Surrogate-model predictions

At the ML-predicted r²SCAN+rVV10 level, a film of ThIr5(0001) [P6/mmm] on ZrNi3(0001) [P63/mmc] shows a work per unit area to separate the interface into two free surfaces of 5.4 J/m².
According to ML-predicted r²SCAN+rVV10, a film of BaZnO2(10-12) [P3121] on AlInAs2(100) [P-4m2] [zincblende (110)] has a work per unit area to separate the interface into two free surfaces of 2.1 J/m².
At the ML-predicted r²SCAN+rVV10 level, P41212 TeO2(101) on P3121 GaAsO4(0001) shows a work per unit area to separate the interface into two free surfaces of 1.33 J/m².
At the ML-predicted r²SCAN+rVV10 level, a film of SrS2(001) [I4/mcm] on PbS(100) [Fm-3m] shows a work per unit area to separate the interface into two free surfaces of 0.37 J/m².
According to ML-predicted r²SCAN+rVV10, a film of Zr5Al3C(10-10) [P63/mcm] on Al(100) [Fm-3m] has a work per unit area to separate the interface into two free surfaces of 3.2 J/m².
According to ML-predicted r²SCAN+rVV10, P63/mcm Sc5Si3(10-10) on Fm-3m Co2MnGa(100) has a work per unit area to separate the interface into two free surfaces of 3.9 J/m².
According to ML-predicted r²SCAN+rVV10, a film of TiSi2(021) [Cmcm] on RuAl(111) [Pm-3m] has a work per unit area to separate the interface into two free surfaces of 5.01 J/m².
At the ML-predicted r²SCAN+rVV10 level, a film of Y3Ge4(001) [Cmcm] on InGaN2(100) [Pmc21] [wurtzite (11-20)] (remark: this method failed a lab check: work of separation) shows a work per unit area to separate the interface into two free surfaces of 2.11 J/m².
According to ML-predicted r²SCAN+rVV10, Fm-3m ErSb(100) on R-3m Sb2Te3(0001) (remark: this method failed a lab check: work of separation) has a work per unit area to separate the interface into two free surfaces of 0.45 J/m².
According to ML-predicted r²SCAN+rVV10, a film of Fe(110) [Im-3m] on ScGe(111) [Cmcm] has a work per unit area to separate the interface into two free surfaces of 2.95 J/m².
At the ML-predicted r²SCAN+rVV10 level, F-43m CuBr(110) on P4/nmm ThOTe(001) shows a work per unit area to separate the interface into two free surfaces of 0.21 J/m².
At the ML-predicted r²SCAN+rVV10 level, a film of Ti3InN(110) [Pm-3m] on PdCoO2(0001) [R-3m] shows a work per unit area to separate the interface into two free surfaces of 5.64 J/m².